Surrogate-model predictions

{"formula": "Pnma Ni2Si(001) on Imma BaAg2(121)", "xc": "ML-r²SCAN+rVV10", "work per unit area to separate the interface into two free surfaces [J m-2]": 2.13}
{"formula": "Zn(0001) on Ti-ended Ti3SiC2(0001) (312 MAX structure)", "xc": "ML-r²SCAN+rVV10", "remark": "this method has passed no lab check, and failed one on pairs that react", "reversible work per unit area to separate the interface into two free surfaces [J m-2]": 3.41}
{"formula": "Fd-3m LaRu2(110) on R-3 MnTiO3(01-12)", "xc": "ML-r²SCAN+rVV10", "remark": "this method failed a lab check: work of separation", "work per unit area to separate the interface into two free surfaces [J m-2]": 2.12}
{"formula": "Pnma NiGe(001) on P6/mmm YSi2(10-11)", "xc": "ML-r²SCAN+rVV10", "work per unit area to separate the interface into two free surfaces [J m-2]": 2.05}